Approximate values from a learned model (not simulated directly)

| Crystal | Symmetry | Case | Theory | Remark | Result |
|---|---|---|---|---|---|
| AuSn(10-10) contact on TlBiS₂(0001) | - | - | ML-r²SCAN+rVV10 with HSE06 band edges | this method failed a lab check | n-type Schottky barrier -0.21 eV |
| SbB7O12 | P1 | - | ML-DFT-r2SCAN | - | hole effective mass 4.1 m_e |
| NbFeRh₆ | P4/mmm, No. 123 | - | ML-DFT-r2SCAN | - | plasma frequency 4.91 eV |
| TlYTe₂(11-20) slab | R-3m, No. 166 | - | ML-r²SCAN+rVV10 | - | surface energy per unit area 0.55 J m⁻² |
| La6AgLi3Te14 | P3 | temperature: 300 | ML-DFT-r2SCAN | - | κ_L (avg., isotopically pure, 300 K, r2SCAN-BTE) 0.71 W/m-K |
| Bi₂Zr₄O₁₁ | Amm2, No. 38 | calculated at 300 K | ML-DFT-r2SCAN | - | lattice thermal conductivity κ_pure of isotopically pure material 2.07 W/m-K |
| LiCrTiO₄ | P2₁/m, No. 11 | - | ML-r²SCAN+U | - | hole effective mass 5.9 m_e |
| W(110) on rutile-type ZnF₂(100) | - | - | ML-r²SCAN+rVV10 with HSE06 band edges | - | n-type Schottky barrier 1.64 eV |